Sr5Si3 on diamond(111) / ML-r2SCAN meta-GGA / interface energy E$_{int}$: 3.2 J m-2
Hf$_2$Ga$_3$/ZnTe(001) Schottky junction / ML-r2SCAN meta-GGA / interface energy E$_{int}$: 0.8 J m-2
VPt/ZnO(0001) Schottky junction / ML-r2SCAN meta-GGA / interface energy E$_{int}$: -0.8 J m-2
Lu$_5$Si$_3$/3C-SiC(001) Schottky junction / ML-r2SCAN meta-GGA / interface energy E$_{int}$: 1.9 J m-2